formula & space group & functional & remark & predicted energy band gap [eV] \\
\hline
CaY2PtO5 & No. 14 & ML-HSE06 & - & 3.76 \\
GeAs4Se8 & No. 216 & ML-DD-r2SCANH with spin-orbit coupling & - & 0.82 \\
Na5KH6 & C2/m & ML-HSE06 & - & 4.76 \\
ordered Ge1.5Si0.5Te3 & No. 1 & ML-HSE06 & - & 1.48 \\
SrPdSn2O6 & Cmmm & ML-HSE06 & - & 1.85 \\
Rb2NaZn2H5Ge4O14 & No. 14 & ML-HSE06 & - & 5.07 \\
LaCsSe2 & No. 14 & ML-HSE06 & - & 2.96 \\
CaCdSiS4 & No. 60 & ML-GW (G0W0@r2SCAN) & - & 4.32 \\
MnSnGeO6 & No. 102 & ML-HSE06 & - & 2.51 \\
In3Ga2F9 & No. 167 & ML-HSE06 & - & 4.41 \\
NaSc2Se3 & No. 164 & ML-HSE06 & - & 0.00 \\
Sr5Sn2Ge3As10 & P21 & ML-HSE06 & - & 1.19 \\
Ba3Tl4SnB8O21 & No. 14 & ML-HSE06 & - & 2.92 \\
LaAuO2(HfN2) & No. 156 & ML-HSE06 & - & 2.40 \\
TlRa2LaO6 & No. 87 & ML-HSE06 & - & 2.95 \\
bismuth dioxide (BiO2) & No. 26 & ML-DD-r2SCANH with spin-orbit coupling & - & 2.30 \\
Ru7Si & No. 160 & ML-DD-RSH-CAM with spin-orbit coupling & - & 0.78 \\
NbPTe & Immm & ML-HSE06 & - & 0.00 \\
AgAl5Te8 & No. 5 & ML-HSE06 & - & 1.64 \\
Ra7Nb4MoO20 & No. 156 & ML-GW (G0W0@r2SCAN) & - & 4.53 \\
Sc4Cr2Se3S6 & No. 5 & ML-HSE06 & - & 1.65 \\
Nd3Zr2SnAs3O6 & Cmcm & ML-HSE06 & 4f levels left out & 0.33 \\
MgBe2S3 & No. 204 & ML-DD-RSH-CAM with spin-orbit coupling & - & 4.77 \\
Na9TiCd3Sb3C2O21 & P4/mmm & ML-HSE06 & - & 2.81 \\
Sc6Ta4Co7B3O32 & No. 1 & ML-HSE06 & - & 2.30 \\
ScTi5C2N10 & Pmm2 & ML-HSE06 & - & 0.00 \\
Hf2Pd2GaP & No. 122 & ML-HSE06 & - & 0.52 \\
CsAlW2O8 & P21 & ML-HSE06 & - & 5.84 \\
ordered Ba0.5Ca0.5S & No. 123 & ML-HSE06 & - & 2.97 \\
BaYAlTiO6 & No. 216 & ML-G0W0 with spin-orbit coupling & - & 4.78 \\
LiBi(SO4)2 & No. 11 & ML-HSE06 & - & 5.85 \\
CuPtAsO6 & No. 15 & ML-HSE06 & - & 1.22 \\